{"formula": "K2PrSbS4", "sg": "P-1, no. 2", "xc": "ML-HSE06", "remark": "4f levels left out", "estimated VBM–CBM gap [eV]": 2.38}
{"formula": "PtAgAu", "sg": "C2/m", "xc": "ML-HSE06", "estimated VBM–CBM gap [eV]": 0.00}
{"formula": "BaLaGaSe4", "sg": "P2_1/m, no. 11", "xc": "ML-HSEsol", "estimated VBM–CBM gap [eV]": 1.88}
{"formula": "CdNiF4", "sg": "Cmmm, no. 65", "xc": "ML-HSE06", "estimated VBM–CBM gap [eV]": 4.83}
{"formula": "Ca2CrO4", "sg": "Pna2_1, no. 33", "xc": "ML-HSE06", "estimated VBM–CBM gap [eV]": 3.39}
{"formula": "KGeH3S", "sg": "C2/m, no. 12", "xc": "ML-HSE06", "estimated VBM–CBM gap [eV]": 4.18}
{"formula": "Ba4NaSi2Ge2As7", "sg": "P4_2/nmc, no. 137", "xc": "ML-HSE06", "estimated VBM–CBM gap [eV]": 1.31}
{"formula": "Dy6H10N2S2", "sg": "P-1", "xc": "ML-HSE06", "remark": "4f levels left out", "estimated VBM–CBM gap [eV]": 1.93}
{"formula": "SrAuRu", "sg": "C2/m, no. 12", "xc": "ML-HSE06", "estimated VBM–CBM gap [eV]": 0.00}
{"formula": "Na2InGaS4", "sg": "P1, no. 1", "xc": "an ML model of an optimally tuned hybrid with spin-orbit coupling", "estimated VBM–CBM gap [eV]": 4.28}
{"formula": "Ir2Si", "sg": "Pnma, no. 62", "xc": "ML-HSE06", "estimated VBM–CBM gap [eV]": 0.00}
{"formula": "FrCs3CdGaH7", "sg": "P-4m2, no. 115", "xc": "ML-HSE06", "estimated VBM–CBM gap [eV]": 2.84}
{"formula": "KVCl6", "sg": "I-4, no. 82", "xc": "ML-DD-RSH-CAM", "estimated VBM–CBM gap [eV]": 2.97}
{"formula": "MgTiN2", "sg": "Pna2_1, no. 33", "xc": "ML-HSE06", "estimated VBM–CBM gap [eV]": 3.81}
{"formula": "Ba5CuTe2", "sg": "Pbam, no. 55", "xc": "ML-HSE06", "estimated VBM–CBM gap [eV]": 0.00}
{"formula": "Li4CaZn3N4", "sg": "P-43m, no. 215", "xc": "ML-HSE06", "estimated VBM–CBM gap [eV]": 2.26}
{"formula": "CrAs2F", "sg": "C2/m, no. 12", "xc": "ML-HSE06", "estimated VBM–CBM gap [eV]": 0.00}
{"formula": "K2As4O10(TeO3)", "sg": "P1, no. 1", "xc": "ML-HSEsol", "estimated VBM–CBM gap [eV]": 4.46}
{"formula": "Sr2Si2As", "sg": "Fmmm, no. 69", "xc": "ML-HSE06", "estimated VBM–CBM gap [eV]": 0.00}
{"formula": "C16H24N6O8", "sg": "P-1, no. 2", "xc": "ML-HSE06", "estimated VBM–CBM gap [eV]": 4.07}
{"formula": "C10H17", "sg": "P-1, no. 2", "xc": "ML-HSE06", "estimated VBM–CBM gap [eV]": 4.97}
{"formula": "In3Ga2MoSe4Br6", "sg": "C2/m, no. 12", "xc": "ML-HSE06", "estimated VBM–CBM gap [eV]": 1.71}
{"formula": "RbSmP4O12", "sg": "C2/c", "xc": "ML-HSE06", "remark": "4f levels left out", "estimated VBM–CBM gap [eV]": 7.53}
{"formula": "FrMg4Bi2Sb", "sg": "P4/mmm, no. 123", "xc": "ML-HSE06", "estimated VBM–CBM gap [eV]": 1.20}
{"formula": "Li2MnPSe4", "sg": "P3, no. 143", "xc": "ML-HSE06", "estimated VBM–CBM gap [eV]": 1.52}
{"formula": "Mg3CrO6", "sg": "R3m, no. 160", "xc": "ML-HSE06", "estimated VBM–CBM gap [eV]": 2.55}
{"formula": "Sc3TcSbPb2O11", "sg": "Cm, no. 8", "xc": "ML-DD-r2SCANH with spin-orbit coupling", "estimated VBM–CBM gap [eV]": 2.76}
{"formula": "BiInSe2(SeH)2", "sg": "Cm, no. 8", "xc": "ML-HSE06", "estimated VBM–CBM gap [eV]": 1.72}
{"formula": "KAuAsS3", "sg": "C2/m, no. 12", "xc": "ML-HSE06", "estimated VBM–CBM gap [eV]": 1.85}
{"formula": "K3Ce3As2Au3S12", "sg": "Cmcm, no. 63", "xc": "ML-HSE06", "estimated VBM–CBM gap [eV]": 1.21}
{"formula": "La4Hf2Nb2GaO12", "sg": "I4/mmm", "xc": "ML-HSE06", "estimated VBM–CBM gap [eV]": 0.12}
{"formula": "K2Cu2CeS4", "sg": "C2/m, no. 12", "xc": "ML-HSE06", "estimated VBM–CBM gap [eV]": 1.26}